Estimated by a model fitted to DFT

1. monoclinic Ni3Sn4 (001)/tetragonal Cu2S (101) stack: ML-r²SCAN+rVV10 (remark: this method failed a lab check: work of separation) work of separation 1.19 J/m2
2. R-3m RbSmO2(0001) on P63mc AlN(0001)A: ML-r²SCAN+rVV10 work of separation 0.65 J/m2
3. Pnma PtSi(100) on R-3m NaInSe2(01-12): ML-r²SCAN+rVV10 (remark: this method failed a lab check: work of separation) work of separation 0.96 J/m2
4. R-3m KLuS2(10-14) on F-43m GaP(110): ML-r²SCAN+rVV10 work of separation 0.64 J/m2